Estimated by a model fitted to DFT

Within ML-estimated r2SCAN+rVV10, a film of MgCu2-type YPt2(110) on bixbyite Gd2O3(110) (remark: this method failed a lab check: work of separation) is found to have an interface separation energy of 1.7 J/m².

a film of tetragonal Sn(100) on CrB-type TaB(001) was studied in ML-estimated r2SCAN+rVV10, where its interface separation energy equals 2.7 J/m².

Within ML-estimated r2SCAN+rVV10, a film of tetragonal Zr5Te4(110) on rhombohedral TlBiS2(01-12) (remark: this method failed a lab check: work of separation) is found to have an interface separation energy of 0.7 J/m².

Within ML-estimated r2SCAN+rVV10, a film of trigonal CaSb2O6(10-12) on tetragonal WO3(001) is found to have an interface separation energy of 0.7 J/m².

I4/mcm Cr5B3(112) on Fm-3m Cu(100) was studied in ML-estimated r2SCAN+rVV10, where its interface separation energy equals 3.7 J/m².

a film of tetragonal TaRu(110) on NaCl-type GdSb(100) was studied in ML-estimated r2SCAN+rVV10, where its interface separation energy equals 2.8 J/m².

a film of CrB-type NiB(010) on hexagonal Ti(10-11) was studied in ML-estimated r2SCAN+rVV10, where its interface separation energy equals 4.3 J/m².

Within ML-estimated r2SCAN+rVV10, a film of stannite-type Ag2ZnSnS4(001) on orthorhombic MoO3(100) is found to have an interface separation energy of 0.4 J/m².

Fm-3m NiSi2(110) on Pm-3m Cu3Au(100) was studied in ML-estimated r2SCAN+rVV10, where its interface separation energy equals 3.1 J/m².

a film of monoclinic Ni3Sn4(001) on tetragonal Rb2HgO2(001) was studied in ML-estimated r2SCAN+rVV10 (remark: this method failed a lab check: work of separation), where its interface separation energy equals 0.3 J/m².

a film of anti-ThCr2Si2-type Gd2BiO2(101) on cubic PdCu3(100) was studied in ML-estimated r2SCAN+rVV10, where its interface separation energy equals 1.7 J/m².

Within ML-estimated r2SCAN+rVV10, a film of cubic YIr2(111) on tetragonal TaRu(110) is found to have an interface separation energy of 4.2 J/m².